Predictions of a model fitted to DFT for known or invented materials.

a-Si–C–H (26 at.% Si, 49 at.% C and 25 at.% H, ρ = 1.384 g/cm³)
functional: ML-DFT-r2SCAN
remark: a learned potential made the glass
dielectric constant κ (static): 5.92

CuSiGeO₃ (space group Fd3̄m, no. 227)
functional: ML-DFT-r2SCAN
shear modulus μ: 37.7 GPa

a-Al₀.₅₈Si₀.₂₁Mg₀.₁₅Ti₀.₀₆O₁.₅₆
functional: an ML model of a learned potential
mass density: 2.76 g/cm3

a-Ta₀.₆₂Sr₀.₂₃Si₀.₁₅O₂.₀₈
functional: ML-r²SCAN+rVV10
remark: a learned potential made the glass
Young modulus: 76 GPa

CaF2-type FeSi₂
functional: ML-DFT-r2SCAN
mean linear CTE at 300 K: 9.2 10⁻⁶/K

UCo₆Ni₁₀O₂₂ (space group P6̄m2, no. 187)
functional: ML-DFT-HSE06
electronic contribution to the dielectric constant: 5.81

Bi₂Te₃ monolayer in contact with Rh(111)
functional: ML-r²SCAN+rVV10
ideal work of separation (unrelaxed): 1.89 J m-2

Sb4Se5S (space group R3m), (02-21) surface
functional: ML-DFT-r2SCAN
VBM depth below vacuum: 5.20 eV

palladium containing dissolved antimony at 550 kelvin
functional: ML-DFT-r2SCAN
GB segregation free energy: -0.37 eV

LaGeSe₄ (space group P2₁/m, no. 11), (101̄) facet
functional: ML-DFT-r2SCAN
r²SCAN adsorption energy of NH₃: -0.83 eV

Co₂Ta₂SiB₆ (space group Cmmm, no. 65), (061) facet
functional: ML-DFT-PBEsol
electron work function: 4.71 eV

YFeO₃ (space group Pnma, no. 62)
functional: ML-DFT-r2SCAN
electronic contribution to the dielectric constant: 5.65